These calculated values have been blurred a little, so none is exact

Task: estimate the approximate r2SCAN result for N migration by the vacancy mechanism in SiC in F-43m (3C, on Si's site, paired with a vacancy of Si, charge +1, unpaired electrons: 2) (remark: In r2SCAN a form with the empty site further from the guest, or the host further rearranged, lies up to 0.4 eV below the lowest compact form; In r2SCAN the search met a form with two or more host atoms on other elements' sites, 6.0 eV under the path's top; The r2SCAN search in 128 sites also met a path whose top is at only about 4.5 eV).
Answer: migration barrier (in all three dimensions) 5.63 eV

Q: What does approximate HSE06 give for substitutional Mn on the Ga site next to substitutional O on the N site in alpha-gallium mononitride?
A: The binding energy (positive if they attract) (Mn_Ga(-1) + O_N(+1) → Mn_Ga–O_N(0)) is 0.84 eV.

Task: estimate the approximate r2SCAN result for As migration by the interstitial mechanism in HfO2 in P21/c (monoclinic, charge -1).
Answer: migration barrier (within the (1 0 0) plane) 1.2 eV

Q: What does approximate HSE06 give for C on O's site next to Zr on Al's site in alpha-Al2O3 in R-3c (remark: C_O–Zr_Al(+4) may not be converged; the host may rearrange around C_O–Zr_Al(+4))?
A: The transition level above valence band (+4/+3) is 0.98 eV.